Machine-learning estimates, not calculations

diamond-cubic Ge (Fd3̄m), nearest-neighbor C(Ge)–Cuᵢ pair
functional: surrogate HSE
complex binding energy for neutral pair from neutral constituents (> 0 is attractive): 0.03 eV

wurtzite OZn, nearest-neighbor Znᵢ–Znᵢ pair
functional: ML-estimated HSE
complex binding energy for p-type limit, EF = Ev (> 0 is attractive): -1.61 eV

2H-WSe2 (P63/mmc), Sc on W's site next to Ti on W's site
functional: surrogate HSE
complex binding energy for neutral pair from neutral constituents (> 0 is attractive): 0.63 eV

monoclinic Ga₂O₃, nearest-neighbor Mo(Ga)–V(O) pair
functional: ML-predicted HSE
complex binding energy for neutral pair from neutral constituents (> 0 is attractive): 0.4 eV